Estimated by a model fitted to DFT

Crystal, Space group, System, Theory, Fixed-charge binding energy for F_i(-1) + N_i(+2) → F_i–N_i(+1) [eV]
HfO2, Pca21, 1NN complex of interstitial N with an interstitial F atom, ML-predicted HSE06, 0.9